## monoclinic Tb3CuP3 [C2/m]
ML-r²SCAN results
ρ(300 K): 48 μΩ-cm

## ZrIn3CoAu3 [Pmn21]
ML-GGA-PBEsol results
ρ(300 K): 50 μΩ-cm

## tetragonal ScZn2In [P4/mmm]
ML-r²SCAN results
ρ(300 K): 13.3 μΩ-cm

## CaTi63 [Fmm2]
ML-r²SCAN results
ρ(300 K): 141 μΩ-cm

## orthorhombic NaNb2O5 [Cmcm]
ML-r²SCAN results
ρ(300 K): 74 μΩ-cm

## YFe5 [P6/mmm]
ML-r²SCAN results
ρ(300 K): 18.6 μΩ-cm

## hexagonal Ta5VN6 [P-6m2]
ML-r²SCAN results
ρ(300 K): 28.2 μΩ-cm

## orthorhombic Ba2CaRh [Immm]
ML-r²SCAN results
ρ(300 K): 37.6 μΩ-cm

## Li2Pd5P3 [Cmc21]
ML-PBEsol + SOC results
ρ(300 K): 97 μΩ-cm

## tetragonal ZrNb2P3Ir3 [P4_2/mnm]
ML-GGA-PBEsol results
ρ(300 K): 85 μΩ-cm

## cubic PtAu4Sn [F-43m]
ML-GGA-PBEsol results
ρ(300 K): 36.3 μΩ-cm

## Be8Ga2IrPd [P2/c]
ML-r²SCAN results
ρ(300 K): 21.0 μΩ-cm

## PtSn2 [Fm-3m]
ML-r²SCAN results
ρ(300 K): 12.3 μΩ-cm

## tetragonal LaIr3Si [P4mm]
ML-r²SCAN results
ρ(300 K): 18.0 μΩ-cm

## trigonal FeAl2TiN4 [P3m1]
ML-GGA-PBEsol results
ρ(300 K): 74 μΩ-cm

## Y3Sc3CuSe5 [C2/m]
ML-r²SCAN results
ρ(300 K): 59 μΩ-cm

## hexagonal Sr6RhBi2 [P-62m]
ML-r²SCAN results
ρ(300 K): 126 μΩ-cm

## cubic SnGaTe [P2_13]
ML-r²SCAN results
ρ(300 K): 56 μΩ-cm

## cubic ThNi2In [Fm-3m]
ML-r²SCAN results
ρ(300 K): 36.2 μΩ-cm

## rhombohedral Fe4S3 [R-3m]
ML-GGA-PBEsol results
ρ(300 K): 81 μΩ-cm

## Sc8Ga3Ag21 [Pm-3m]
ML-r²SCAN results
ρ(300 K): 37.3 μΩ-cm

## monoclinic Hf16B3C3N4 [C2/m]
ML-r²SCAN results
ρ(300 K): 74 μΩ-cm

## monoclinic Hf2ZrO [Cc]
ML-r²SCAN results
ρ(300 K): 54 μΩ-cm

## MgGe2 [I41/amd]
ML-r²SCAN results
ρ(300 K): 29.2 μΩ-cm

## orthorhombic TbAlAu3 [Cmmm]
ML-r²SCAN results
ρ(300 K): 27.8 μΩ-cm

## Sr7Mg [Fm-3m]
ML-r²SCAN results
ρ(300 K): 25.8 μΩ-cm

## triclinic Mg5V7InMo5 [P1]
ML-r²SCAN results
ρ(300 K): 84 μΩ-cm

## tetragonal ZrTa2Mn3 [P4/mmm]
ML-PBEsol + SOC results
ρ(300 K): 16.9 μΩ-cm

## tetragonal CrCuAu6 [P4/mmm]
ML-r²SCAN results
ρ(300 K): 10.3 μΩ-cm

## Ti8PdAg3 [P4/mmm]
ML-r²SCAN results
ρ(300 K): 27.0 μΩ-cm

## monoclinic V4Si3O [Pm]
ML-r²SCAN results
ρ(300 K): 69 μΩ-cm

## rhombohedral Yb2Mn3GaGe3Mo [R3m]
ML-r²SCAN results
ρ(300 K): 112 μΩ-cm